# Estimates from a network trained on simulations (not simulated directly)

| Crystal | Symmetry | Theory | High-frequency dielectric constant |
|---|---|---|---|
| monoclinic Cu2P7 | C2/m | ML-r²SCAN | 12.9 |
| Ba4TcNiMo3O16 | P63mc | ML-HSE | 4.63 |
| cubic Hg3BeSe4 | P-43m | ML-HSE | 8.7 |
| triclinic Ca3La2MgTa2O12 | P1 | ML-HSE | 3.93 |
| KLiHfO3 | Cmcm | ML-HSE | 3.13 |
| BeZnGe15Se4 | P-4 | ML-r2SCAN and r2SCAN+rVV10 | 13.9 |
| triclinic RuTa3O9 | P-1 | ML-r2SCAN and HSE06 | 5.58 |
| In4SiSb2Te | I-42m | ML-HSE | 12.5 |